Neural-network predictions for known or invented materials

We ran ML-r²SCAN with HSE06 band edges on oxygen-site bismuth in ordered Mg0.125Zn0.875O (Cm) (in the growth limit that most favours this defect) (remark: further charges may be stable) and found that its formation energy with Fermi level in mid gap is 3.01 eV.